Machine-learning estimates, not calculations

| crystal | symmetry | case | theory | remark | result |
|---|---|---|---|---|---|
| hafnon (HfSiO4) | - | Cl_i defect immediately neighbouring Sc substituting for Si | ML-estimated HSE06 | - | binding energy associated with Sc_Si(0) + Cl_i(+2) → Sc_Si–Cl_i(+2) 1.16 eV |
| alpha-quartz SiO2 | P3221 | single Nb atom replacing Si as a nearest neighbour of the Y_Si substitutional defect | surrogate HSE06 | shallow levels aren't counted | energy of the +1/0 transition above the valence band top 1.35 eV |
| C | Fd-3m | substitutional As on the C sublattice paired with Ga replacing a C atom | surrogate HSE06 | shallow levels aren't counted | +2/+1 level, VBM-referenced 0.35 eV |
| α-Al2O3 | - | C on O's site next to Fe on Al's site | estimated HSE06 | - | energy lowering upon pairing, C_O(-2) + Fe_Al(-1) → C_O–Fe_Al(-3) -0.31 eV |
| monoclinic HfO2 | - | Mn atom occupying a Hf site next to an O_i interstitial | surrogate HSE06 | - | binding energy of the 0 complex 0.51 eV |
| zinc-blende GaAs | - | I on As's site next to interstitial H | estimated HSE06 | - | binding energy (positive if they attract) (Fermi level at the conduction band's bottom) 1.07 eV |
| wurtzite GaN | P63mc | Cu substituting for Ga paired with substitutional Mn on the Ga sublattice | estimated HSE06 | - | binding energy (positive if they attract) (Cu_Ga(-1) + Mn_Ga(0) → Cu_Ga–Mn_Ga(-1)) 0.53 eV |
| 4H-SiC | P63mc | complex of substitutional K on the Si sublattice and a Mn interstitial | surrogate HSE06 | shallow levels aren't counted | +1/0 thermodynamic level below the CBM 2.14 eV |
| HfZrO4 | Pc | vacancy of Hf next to interstitial Be, an ordered alloy | estimated HSE06 | shallow levels aren't counted | position of the +2/+1 level above the VBM 1.11 eV |
| ZnO | P63mc | iron migration by the vacancy mechanism, wurtzite, on Zn's site, paired with a vacancy of Zn, charge +1 | ML-r2SCAN | - | kinetic barrier to long-range diffusion 1.58 eV |
| La2O3 | - | -4 state of Cd substituting La and migrating via a La vacancy, hexagonal | ML-HSE06 | - | energy barrier for diffusion (excluding formation) 1.42 eV |
| ZrO2 | P42/nmc | +2 state of Ag_i, tetragonal | ML-HSE06 | - | migration barrier 1.9 eV |
| bulk 2H-MoS2 | - | H on interstitial sites [-1] | ML-HSE06 | - | energy barrier for diffusion (excluding formation) 0.56 eV |
| rhombohedral perovskite LaAlO3 | - | single N atom replacing O adjacent to Cu on the Al sublattice | surrogate HSE06 | shallow levels aren't counted | energy of the -1/-2 transition above the valence band top 2.43 eV |
| diamond cubic Si | - | 1NN complex of one Se atom in place of a host Si atom with an interstitial H atom | estimated HSE06 | shallow levels aren't counted | position of the +1/0 level above the VBM 1.04 eV |
| quartz-type GeO2 | - | N at a site normally held by O with Fe at a site normally held by Ge as its nearest neighbour | ML-predicted HSE06 | - | charge-conserving binding energy for Fe_Ge(-1) + N_O(-1) → Fe_Ge–N_O(-2) -1.09 eV |
| zinc-blende InP | - | interstitial Li paired with an extra, interstitial O atom | ML-HSE06 | - | binding energy (Fermi level at the conduction band's bottom) 0.28 eV |
| MgO | Fm-3m | oxygen substituting for magnesium paired with substitutional selenium on the oxygen sublattice | surrogate HSE06 | - | charge-conserving binding energy for O_Mg(-3) + Se_O(0) → O_Mg–Se_O(-3) 2.19 eV |
| bixbyite In2O3 | Ia-3 | N on O's site next to interstitial Cu | ML-predicted HSE06 | - | binding energy in the neutral charge state 1.67 eV |
| zinc-blende GaP | F-43m | Fe on Ga's site next to a vacancy of Ga | ML-estimated HSE06 | - | binding energy of the pair in charge state -1 0.31 eV |
| CuAu-I ordered InGaAs2 | P-4m2 | Zr occupying one Ga site and a vacant In site side by side, an ordered alloy | ML-HSE06 | - | neutral binding energy 1.08 eV |
| cubic BN | - | Ca on the B sublattice and one Zn atom in place of a host B atom side by side | ML-estimated HSE06 | - | binding energy of the complex formed via Ca_B(-1) + Zn_B(-1) → Ca_B–Zn_B(-2) -0.92 eV |
| bulk 2H-WSe2 | - | complex of substitutional Al on the W sublattice and a K_i interstitial | surrogate HSE06 | - | binding energy (positive if they attract) (Al_W(-2) + K_i(+1) → Al_W–K_i(-1)) 0.92 eV |
| wurtzite AlN | P63mc | single Sc atom replacing Al directly beside the Ga-on-N substitution | ML-predicted HSE06 | - | binding energy with pair and constituents neutral 0.28 eV |